Task: estimate the ML-r2SCAN+rVV10 with HSE06 band edges result for a Sb(Se) center in 2H ε-GaSe (remark: further charges may be stable).
Answer: trap level Et − Ev (-/0) 0.2 eV